crystal; symmetry; case; functional; remark; ionization energy [eV]
(110)-oriented triclinic KAcS2O8 surface; P-1; from the bulk band edges; ML-r2SCAN meta-GGA; -; 7.3
(110)-oriented triclinic C8H12BrNO3 surface; P1; from the bulk band edges; ML-HSE06 hybrid DFT; -; 6.7
(110)-oriented tetragonal In2Ba2O5 surface; P4/mmm; from the bulk band edges; ML-r2SCAN meta-GGA; -; 4.2
(01-15)-oriented rhombohedral PdGdO2 surface; R-3m; from the bulk band edges; ML-HSE06 hybrid DFT; -; 5.0
(100)-oriented cubic ZnMg3S4 surface; P-43m; from the bulk band edges; ML-HSE06 hybrid DFT; -; 6.8
(110)-oriented monoclinic Ta2O5 surface; C2/c; from the bulk band edges; ML-HSE06 hybrid DFT; -; 7.7
(20-1)-oriented monoclinic IrZnRa2O6 surface; C2/m; from the bulk band edges; ML-r2SCAN meta-GGA; -; 4.2
(010)-oriented orthorhombic SeMoO4 surface; Pbcn; from the bulk band edges; ML-r²SCAN+U; -; 7.0
(11-2)-oriented monoclinic CrTlO4F surface; C2/m; from the bulk band edges; ML-HSE06 hybrid DFT; -; 9.3
(151)-oriented orthorhombic MnCa3O4 surface; Cmmm; from the bulk band edges; ML-HSE06 hybrid DFT; -; 4.2
(0001)-oriented trigonal PuBiSrO6 surface; P-31c; from the bulk band edges; ML-r²SCAN+U; -; 5.3
(100)-oriented triclinic Sr2Mn(CuO4)2·2H2O surface; P-1; from the bulk band edges; ML-HSE06 hybrid DFT; -; 6.7
(010)-oriented monoclinic CoBa2SbO6 surface; P21/c; from the bulk band edges; ML-r²SCAN+U; -; 6.2
Er2O2(CN2); P-3m1; (01-11) surface, from the bulk band edges; ML-r2SCAN meta-GGA; 4f levels left out; 6.0
(100)-oriented orthorhombic W3BiTi3BaBrO17 surface; Pnma; from the bulk band edges; ML-HSE06 hybrid DFT; -; 8.0
Zn5OS4; I-4m2; (100) surface, from the bulk band edges; ML-HSE06 hybrid DFT; -; 6.7